We used a machine-learned model to estimate what the named method would give for every value below; these are not calculations or measurements. Some random noise has been added.

The association energy (neutral defects, isolated defects minus complex) for Be on Si's site next to La on Si's site in diamond cubic Si (Fd-3m), according to ML-DFT-HSE06, is 1.8 eV.
For reference, the ML-r2SCAN+rVV10 film-substrate work of separation (including relaxation, with the impurity remaining on the surface where it is more stable) for a film of cobalt (0001) on hafnium oxide (001) (tetragonal zirconia structure) with 3.1e14 S atoms per square centimetre at the interface (remark: this method failed a lab check: a work of adhesion's change between two substrates) is 0.4 J m⁻².
For a system consisting of an interface between pentavanadium trisilicide and germanium (001) containing the S-on-Ge substitution (remark: an idealized interface), the ML-DFT-r2SCAN segregation energy per dopant atom is about -3.5 eV.
In this work, the binding energy of the complex for neutral defects (energy cost of separating the pair) for Bi on Ge's site next to interstitial B in diamond-cubic Ge (Fd-3m) at the ML-DFT-HSE06 level is 0.55 eV.
The entry for tantalum (110) in contact with niobium pentoxide (111) (B-type pentoxide structure) across an interface containing 1.1e15 atoms/cm² of S (remark: not checked against measurements) records the ML-DFT-r2SCAN work of adhesion (energy per area to part the interface into relaxed surfaces, leaving the impurity where the energy is lower) as 0.02 J m⁻².
Evaluating the relaxed film-substrate work of separation for rhodium (111) on titanium monosilicide (110) (FeB structure) with C at 11.7 atoms per nm² trapped beneath the film (remark: this method has passed no lab check, and failed one on pairs that react) with ML-r2SCAN+rVV10 gives about 3.1 J m⁻².
The ML-DFT-r2SCAN prediction for the work of separation after relaxation of the iridium (111)/strontium orthotitanate (001) (K2NiF4 structure) stack with 4.7 atoms/nm² of S between the layers (remark: not checked against measurements) is 0.2 J m⁻².
